Machine-learning estimates, not calculations

P-421m BaS3(100) on C2/c Y2GeO5(10-1)
functional: ML-predicted r2SCAN+rVV10
ideal work of separation: 0.64 J m⁻²

Im-3m Nb(110)/P21/c Ba2Bi2O5(011) stack
functional: ML-predicted r2SCAN+rVV10
remark: this method failed a lab check: work of separation
ideal work of separation: 2.5 J m⁻²

Cmcm ZrSi(010)/I-42m Cu2HgSiTe4(110) stack
functional: ML-predicted r2SCAN+rVV10
remark: this method failed a lab check: work of separation
ideal work of separation: 0.97 J m⁻²

P63/mmc Hf(0001)/R-3m CaCN2(01-12) stack
functional: ML-predicted r2SCAN+rVV10
remark: this method failed a lab check: work of separation
ideal work of separation: 1.38 J m⁻²

P6222 NbSi2(10-11)/Cmcm TiSi2(010) stack
functional: ML-predicted r2SCAN+rVV10
ideal work of separation: 3.6 J m⁻²

Fm-3m Ni(100) on P-62m Pt2Ge(10-10)
functional: ML-predicted r2SCAN+rVV10
ideal work of separation: 4.16 J m⁻²

Im-3m Na(100)/Fm-3m Ni(100) stack
functional: ML-predicted r2SCAN+rVV10
ideal work of separation: 1.54 J m⁻²

Rh(111) on Al-ended Nb2AlC(0001) (211 MAX structure)
functional: ML-predicted r2SCAN+rVV10
remark: this method has passed no lab check, and failed one on pairs that react
ideal work of separation: 5.19 J m⁻²

I4/mmm WSi2(001)/I4/m Ti5Se4(110) stack
functional: ML-predicted r2SCAN+rVV10
ideal work of separation: 1.59 J m⁻²

Pm-3m Ti3AlC(111) on P6/mmm YCu5(0001)
functional: ML-predicted r2SCAN+rVV10
ideal work of separation: 4.07 J m⁻²

P4/nmm PrOCl(001)/P63mc KSnAs(10-10) stack
functional: ML-predicted r2SCAN+rVV10
ideal work of separation: 0.35 J m⁻²

Pm-3m MgPd(100)/Pm-3m TiRe(110) stack
functional: ML-predicted r2SCAN+rVV10
ideal work of separation: 3.89 J m⁻²

Pm-3m SmRh(110)/P3121 AlAsO4(10-12) stack
functional: ML-predicted r2SCAN+rVV10
remark: this method failed a lab check: work of separation
ideal work of separation: 2.89 J m⁻²

P63/mmc Ta2AlC(0001)/P63/mmc Dy(10-10) stack
functional: ML-predicted r2SCAN+rVV10
ideal work of separation: 3.27 J m⁻²

P4/nmm HfSiS(001)/Cmcm BaPd(111) stack
functional: ML-predicted r2SCAN+rVV10
ideal work of separation: 0.96 J m⁻²

Fm-3m AcH2(111)/P42/mnm Ti2N(110) stack
functional: ML-predicted r2SCAN+rVV10
ideal work of separation: 2.02 J m⁻²

Pm-3m HfRu(110)/I-42m Cu2CdSnTe4(001) stack
functional: ML-predicted r2SCAN+rVV10
remark: this method failed a lab check: work of separation
ideal work of separation: 2.1 J m⁻²

P63/mmc Hf3Al3C5(0001)/I4/mmm In(110) stack
functional: ML-predicted r2SCAN+rVV10
ideal work of separation: 1.94 J m⁻²

Im-3m Ta(100)/Pm-3m HoRh(110) stack
functional: ML-predicted r2SCAN+rVV10
ideal work of separation: 3.65 J m⁻²

P4/mmm TaRu(110)/C2/m Sr2Ru3O10(10-1) stack
functional: ML-predicted r2SCAN+rVV10
ideal work of separation: 5.15 J m⁻²

Im-3m Li(110)/Pnma SrZrO3(001) stack
functional: ML-predicted r2SCAN+rVV10
remark: this method failed a lab check: work of separation
ideal work of separation: 1.17 J m⁻²

P213 CoSi(100)/F-43m GaSb(100) stack
functional: ML-predicted r2SCAN+rVV10
remark: this method failed a lab check: work of separation
ideal work of separation: 1.9 J m⁻²

P4/mmm Ba2Nb5O9(001)/Pnma Ir2Si(001) stack
functional: ML-predicted r2SCAN+rVV10
ideal work of separation: 1.94 J m⁻²

I4/mcm Ta5Ge3(110)/P-3m1 La2O2Se(0001) stack
functional: ML-predicted r2SCAN+rVV10
remark: this method failed a lab check: work of separation
ideal work of separation: 2.1 J m⁻²

Re(0001) on Ti-ended Ti5Si3(10−11) (Mn5Si3 structure)
functional: ML-predicted r2SCAN+rVV10
remark: this method has passed no lab check, and failed one on pairs that react
ideal work of separation: 4.4 J m⁻²

Pnma Sr2Sn(001)/P63mc BeO(10-10) stack
functional: ML-predicted r2SCAN+rVV10
ideal work of separation: 0.87 J m⁻²

I4/mcm CuAl2(211) on P63/mmc Ti3Al(0001)
functional: ML-predicted r2SCAN+rVV10
ideal work of separation: 3.61 J m⁻²

R-3 La4Ti3O12(10-14)/P4/nmm LiOH(001) stack
functional: ML-predicted r2SCAN+rVV10
ideal work of separation: 0.64 J m⁻²

P6/mmm SrPd5(10-10) on I41/a HfGeO4(001)
functional: ML-predicted r2SCAN+rVV10
remark: this method failed a lab check: work of separation
ideal work of separation: 1.29 J m⁻²

Fm-3m Cu(110)/F-43m ZnS(111)B stack
functional: ML-predicted r2SCAN+rVV10
remark: this method failed a lab check: work of separation
ideal work of separation: 1.62 J m⁻²

P4/mmm NbIr(100)/I4/m Hf5Te4(110) stack
functional: ML-predicted r2SCAN+rVV10
ideal work of separation: 2.86 J m⁻²

Pm-3m TmAu(110)/P-31c Ti3O(0001) stack
functional: ML-predicted r2SCAN+rVV10
ideal work of separation: 3.2 J m⁻²